Estimates for ideal, clean interfaces

R-3m KPrO2(10-14) on P212121 BaSiO3(001) was studied in ML-estimated r²SCAN+rVV10, where its work of interfacial separation equals 0.7 J m-2. Cu2ZnGeSe4(001) (I-42m) deposited on PbClF(001) (P4/nmm) was studied in ML-estimated r²SCAN+rVV10, where its work of interfacial separation equals 0.4 J m-2. Within ML-estimated r²SCAN+rVV10, Im-3m Ra(110) on P63/mmc AuSn(10-11) is found to have a work of interfacial separation of 1.8 J m-2. P-6m2 MoP(10-10) on Pm-3m ScF3(110) was studied in ML-estimated r²SCAN+rVV10 (remark: this method failed a lab check: work of separation), where its work of interfacial separation equals 0.2 J m-2.